Calculated results with some random noise added

{"formula": "m-ZrO₂", "case": "complex of a Ga substitutional on Zr and a Ta substitutional on Zr", "xc": "approximate DFT-HSE06", "binding energy (positive if they attract) (Ga_Zr(-1) + Ta_Zr(0) → Ga_Zr–Ta_Zr(-1)) [eV]": -0.01}
{"formula": "bixbyite In₂O₃", "case": "complex of a Si substitutional on In and interstitial O", "xc": "approximate DFT-HSE06", "binding energy (positive if they attract) (Si_In(+1) + O_i(+2) → Si_In–O_i(+3)) [eV]": 0.67}
{"formula": "4H-SiC", "sg": "P63mc", "case": "N on C's site next to Sc on Si's site", "xc": "approximate DFT-HSE06", "binding energy (positive if they attract) (Fermi level at the valence band's top) [eV]": 1.17}
{"formula": "monoclinic Ga₂O₃", "case": "complex of a Li substitutional on Ga and the Li interstitial", "xc": "approximate DFT-HSE06", "remark": "the host may rearrange around Li_Ga–Li_i(+2)", "binding energy (positive if they attract) (Li_Ga(+1) + Li_i(+1) → Li_Ga–Li_i(+2)) [eV]": 0.56}
{"formula": "ZrSiO4", "sg": "I41/amd", "case": "Ru migration by the interstitial mechanism, zircon-type, charge +2", "xc": "approximate DFT-r2SCAN", "remark": "At the highest saddle the closed shell isn't the lowest electronic state; If the spin changes on the way, to 2 unpaired electrons, the barrier in r2SCAN could be as low as 1.82 eV; If the spin changes on the way, to 2 unpaired electrons, the barrier in HSE06 could be as low as 1.93 eV", "migration barrier (along [0 0 1]) [eV]": 1.9}
{"formula": "α-quartz SiO₂", "case": "complex of a Mg substitutional on Si and a N substitutional on O", "xc": "approximate DFT-HSE06", "remark": "Mg_Si–N_O(-3) may not be converged; Mg_Si–N_O can rearrange into a lower defect", "binding energy (positive if they attract) (Fermi level at the conduction band's bottom) [eV]": -2}
{"formula": "monoclinic HfO₂", "case": "complex of an Al substitutional on Hf and a Lu substitutional on Hf", "xc": "approximate DFT-HSE06", "binding energy (positive if they attract) (Fermi level at the conduction band's bottom) [eV]": -0.02}
{"formula": "rhombohedral LaAlO3", "sg": "R-3c", "case": "N on O's site next to N on O's site", "xc": "approximate DFT-HSE06", "transition level above valence band (+3/+2) [eV]": 1.59}
{"formula": "wurtzite GaN", "sg": "P63mc", "case": "Li on Ga's site next to O on N's site", "xc": "approximate DFT-HSE06", "transition level below conduction band (+1/0) [eV]": 2.99}
{"formula": "2H-MoS₂", "case": "complex of a N substitutional on S and a N substitutional on S", "xc": "approximate DFT-HSE06", "binding energy (positive if they attract) (between neutral defects) [eV]": 0.68}
{"formula": "cubic InP", "sg": "F4̄3m", "case": "complex of a Si substitutional on In and a Zn substitutional on In", "xc": "approximate DFT-HSE06", "binding energy (positive if they attract) (Si_In(+1) + Zn_In(-1) → Si_In–Zn_In(0)) [eV]": 0.21}
{"formula": "α-quartz GeO₂", "sg": "P3₁21", "case": "complex of a Hf substitutional on Ge and a P substitutional on Ge", "xc": "approximate DFT-HSE06", "binding energy (positive if they attract) (between neutral defects) [eV]": 0.01}
{"formula": "2H-WSe₂", "sg": "P6₃/mmc", "case": "selenium divacancy", "xc": "approximate DFT-HSE06", "binding energy (positive if they attract) (between neutral defects) [eV]": 0.59}